{"formula": "tetragonal CuBSe2 (101) deposited on cubic BN (111)B, coincidence cell 3", "xc": "ML-r²SCAN+rVV10", "remark": "this method failed a lab check", "work of interfacial separation [J/m²]": 1.32}
{"formula": "monoclinic C8H18N4O5", "sg": "C2", "case": "N_H + H_N antisite pair, charge: 0", "xc": "ML-r2SCAN", "formation energy of a pair of neighbouring anti-site defects [eV]": 0.50}